Al4Mn2PdCu (R-3m) / ML-DFT-r2SCAN / position of the lowest plasmon resonance 17.1 eV
TaNbZn$_{10}$Cu$_{2}$Au$_{2}$ (I4/mmm, no. 139) / ML-DFT-r2SCAN / position of the lowest plasmon resonance 13.8 eV
SrCr$_{3}$HgBi$_{3}$Pd$_{12}$ (P4/mmm, no. 123) / ML-DFT-r2SCAN / position of the lowest plasmon resonance 10.6 eV
Ni$_{3}$ZnGa$_{2}$ (P$\bar{3}$m1, no. 164) / ML-DFT-r2SCAN / position of the lowest plasmon resonance 16.0 eV